Learned estimates of DFT results.

ML-r²SCAN gives ErGa3 in contact with aluminum nitride (000-1) an energy per unit interface area of 1.47 J/m^2.
ML-r²SCAN gives dimolybdenum carbide in contact with zinc oxide (0001) an energy per unit interface area of 0.29 J/m^2.
ML-r²SCAN gives CrB on InAlAs2(001) an energy per unit interface area of 2.18 J/m^2.
ML-r²SCAN gives ScGa on InGaP2(110) an energy per unit interface area of -0.53 J/m^2.
ML-r²SCAN predicts that nickel monophosphide in contact with cadmium selenide (10-10) has an energy per unit interface area of 1.19 J/m^2.
ML-r²SCAN predicts that Sc5Si3 on β-Ga2O3(001) has an energy per unit interface area of -3.55 J/m^2.
ML-r²SCAN predicts that vanadium diantimonide in contact with Cd2SeTe(001) has an energy per unit interface area of 0.64 J/m^2.
ML-r²SCAN gives magnesium in contact with aluminum antimonide (001) an energy per unit interface area of 0.19 J/m^2.
ML-r²SCAN gives gadolinium monosilicide in contact with gallium arsenide (110) an energy per unit interface area of -0.58 J/m^2.
ML-r²SCAN gives titanium nitride in contact with AlGaSb2(110) an energy per unit interface area of 1.66 J/m^2.
ML-r²SCAN gives holmium in contact with InAlP2(001) an energy per unit interface area of -3.07 J/m^2.
ML-r²SCAN predicts that niobium disilicide in contact with aluminum phosphide (110) has an energy per unit interface area of 1.68 J/m^2.
ML-r²SCAN gives barium monosilicide in contact with indium phosphide (110) an energy per unit interface area of -0.57 J/m^2.
ML-r²SCAN predicts that HfC on Cd2SeTe(001) has an energy per unit interface area of 0.62 J/m^2.
ML-r²SCAN gives RhBi2 in contact with gallium arsenide (100) an energy per unit interface area of 0.74 J/m^2.
ML-r²SCAN gives Hf5Sn3 in contact with β-Ga2O3(010) an energy per unit interface area of -1.64 J/m^2.